Surrogate-model predictions

Calculations on Mg interstitial migration in 3C-carborundum (net charge 0) with estimated r2SCAN yield a migration barrier of 1.96 eV. Calculations on Ta migration by the interstitial mechanism in ZnTe (F-43m) (zinc-blende, charge +1) with estimated r2SCAN yield a migration barrier of 1.28 eV.